Compound & Symmetry & Method & Phonon-limited resistivity at 300 K [μΩ cm] \\
\hline
calcium diazenide & P2₁/m & ML-PBEsol + SOC & 59 \\
CrOsSi & P6₃/mmc & ML-GGA-PBEsol & 58 \\
KMg4Si9Ir2 & P3m1 & ML-r²SCAN & 42.9 \\
Eu₂Nb₂Ni₂Ir & I4̄2m & ML-GGA-PBEsol & 59 \\